Ac2O9Te2 (P-1), Ca substituting for Te, under the most favorable growth conditions for the defect
functional: ML-r²SCAN with HSE06 band edges
remark: further charges may be stable
formation energy with Fermi level in mid gap: 4.85 eV

HoMnO4 (I41/amd), N on O's site, in the growth that favours it most
functional: ML-r²SCAN with HSE06 band edges
remark: further charges may be stable
formation energy with Fermi level in mid gap: 3.58 eV

As4CdGa4Se (R3m), N substituting for Se, under the most favorable growth conditions for the defect
functional: ML-r²SCAN with HSE06 band edges
remark: further charges may be stable
formation energy with Fermi level in mid gap: 1.57 eV

CdCu2Se3SnTe (Cm), F substituting for Te, under the most favorable growth conditions for the defect
functional: ML-r²SCAN+rVV10 with HSE06 band edges
remark: further charges may be stable
formation energy with Fermi level in mid gap: 1.22 eV

ZrO2 (zirconia) (Pca2_1), Li substituting for Zr, under the most favorable growth conditions for the defect
functional: ML-r²SCAN with HSE06 band edges
remark: further charges may be stable
formation energy with Fermi level in mid gap: 0.85 eV

SrZnPF (P4/nmm), Ga on Sr's site, in the growth that favours it most
functional: ML-r²SCAN with HSE06 band edges
remark: further charges may be stable
formation energy with Fermi level in mid gap: 2.41 eV

Al8BC6N (P3m1), native B interstitial, under the most favorable growth conditions for the defect
functional: ML-r²SCAN with HSE06 band edges
remark: further charges may be stable
formation energy with Fermi level in mid gap: 2.82 eV

Sn2O(SO4) (tin(II) oxysulfate) (P-42_1c), N substituting for O, under the most favorable growth conditions for the defect
functional: ML-r²SCAN with HSE06 band edges
remark: further charges may be stable
formation energy with Fermi level in mid gap: 1.98 eV

pirquitasite (silver zinc tin sulfide) (I-4), H interstitial defect
functional: an ML model of the study of a defect (r²SCAN, against HSE06's band edges)
remark: further charges may be stable
defect's formation energy in mid-gap, under the growth that favours it: 1.08 eV

Al3PSe3 (Cmc2_1), vacancy on the Al sublattice, under the most favorable growth conditions for the defect
functional: ML-r²SCAN with HSE06 band edges
remark: further charges may be stable
formation energy with Fermi level in mid gap: 2.12 eV

BaGa4O7 (Pmn21), In on Ga's site, in the growth that favours it most
functional: ML-r²SCAN with HSE06 band edges
remark: further charges may be stable
formation energy with Fermi level in mid gap: 0.78 eV

C10H18O3 (P2_12_12_1), antisite H on the O sublattice, under the most favorable growth conditions for the defect
functional: ML-r²SCAN with HSE06 band edges
remark: further charges may be stable
formation energy with Fermi level in mid gap: 1.46 eV

Mo2RuS4 (P-1), vacancy on the Mo sublattice, under the most favorable growth conditions for the defect
functional: ML-r²SCAN+rVV10 with HSE06 band edges
remark: further charges may be stable
formation energy with Fermi level in mid gap: 3.07 eV

Ba2GePbS6Si (Fmm2), Au substituting for Si, under the most favorable growth conditions for the defect
functional: ML-r²SCAN+rVV10 with HSE06 band edges
remark: further charges may be stable
formation energy with Fermi level in mid gap: 1.40 eV

BeCd8Te10Zn (P-1), native Cd interstitial, under the most favorable growth conditions for the defect
functional: ML-r²SCAN+rVV10 with HSE06 band edges
remark: further charges may be stable
formation energy with Fermi level in mid gap: 1.58 eV

MnP4 (manganese tetraphosphide) (P-1), C substituting for P, under the most favorable growth conditions for the defect
functional: ML-r²SCAN with HSE06 band edges
remark: further charges may be stable
formation energy with Fermi level in mid gap: 1.98 eV